ML-r2SCAN+rVV10 predicts that bilayer RhNiTe4 (remark: this method failed a lab check) has a work of separation of 0.74 J/m².
ML-r2SCAN meta-GGA predicts that ZrNiSi₂ (space group No. 63) has a plasma frequency of 3.3 eV.
ML-r2SCAN meta-GGA gives HfGa5 (space group I4/mcm) a resistivity at 300 K of 26 μΩ cm.
ML-r2SCAN meta-GGA predicts that SrTiTeO₆ (space group No. 163) has a hole mass of 6 m_e.
ML-HSE06 + SOC predicts that the Ga₀.₈₇₅In₀.₁₂₅As/In₀.₉₃₇₅Ga₀.₀₆₂₅As₀.₃₁₂₅P₀.₆₈₇₅ heterojunction (substrate: GaP(001)) (remark: this method failed a lab check) has an electron barrier from the first layer into the second of -0.4 eV.
ML-r2SCAN meta-GGA gives the a-ZrO₂/largely disordered Ni₃Zr interface (remark: a learned potential made the glass; this method failed a lab check) an effective work function of 3.8 eV.
ML-r2SCAN+rVV10 gives Sn(101) grown on Ge₂As₂Te₅(0001) (remark: this method failed a lab check) a work of separation of 0.5 J/m².
ML-r2SCAN+rVV10 gives the IrTe₂–h-BN monolayer interface a unrelaxed work of separation of 0.2 J/m².
ML-r2SCAN and r2SCAN+rVV10 predicts that AgBi₈Sc₇(BO₃)₁₆ (space group No. 1) has a static dielectric constant of 19.
an ML model of the study of a defect (r2SCAN, against HSE06's band edges) predicts that interstitial H in HfO2 (space group P21/c) (remark: further charges may be stable) has a defect's formation energy in mid-gap, under the growth that favours it of 1.1 eV.
ML-r2SCAN+rVV10 with HSE06 band edges predicts that the NiAl(110)–Bi₂Se₃ monolayer interface (remark: this method failed a lab check) has an electron barrier of -0.7 eV.
ML-r2SCAN meta-GGA gives a dilute Cu solute in Nb (space group Im-3m) a heat of solution from its element of 0.5 eV.
ML-r2SCAN meta-GGA gives a neutral N vacancy defect (v_N) in HfZr₃NbMo₃N₈ (space group No. 166) (N-rich limit) a formation energy of 0.9 eV.
ML-r2SCAN meta-GGA predicts that Al3VFe4 (space group Fm-3m) has a plasma frequency of 2.7 eV.
ML-r2SCAN+rVV10 with HSE06 band edges predicts that BeF₂(101̄1)/Si(100) has a valence offset (film less substrate) of -7.0 eV.
ML-r2SCAN+rVV10 gives K(110) grown on RhF₃(0001) (remark: this method failed a lab check) a work of separation of 3.2 J/m².
ML-DFT-LDA gives Sr₂Ga₂Ge (space group No. 12) a shear modulus of 32 GPa.
ML-HSE06, on the structure from r2SCAN predicts that ordered Cd₀.₂₅Zn₀.₇₅O (space group No. 8) has an electronic permittivity in HSE06 of 4.2.
an ML model of a learned potential predicts that a-Ta₀.₆₄Si₀.₃₆OxNy (N/(N+O) = 0.2) has a density of 5.6 g/cm³.
ML-r2SCAN+rVV10 predicts that Tl(0001) on RuB2(210) (ruthenium diboride structure) (remark: this method failed a lab check) has a work of separation of 1.6 J/m².
ML-TASK predicts that Ba6Y9BS21 (space group R3) has an estimated band gap of 2.9 eV.
ML-HSE06 hybrid DFT gives interstitial H (Hᵢ) in SrCuSeF (space group No. 129) (remark: further charges may be stable) a transition level above valence band (0/-1) of 1.3 eV.
ML-HSE06 + SOC gives the In₀.₅Ga₀.₅As₀.₅₆₂₅P₀.₄₃₇₅/Ge₀.₀₆₂₅Si₀.₉₃₇₅ heterojunction (substrate: GaAs(001)) (remark: this method failed a lab check) an electron barrier from the first layer into the second of -0.4 eV.
ML-r2SCAN meta-GGA gives the (110) AsPdS surface (space group No. 198) a surface energy of 0.7 J/m2.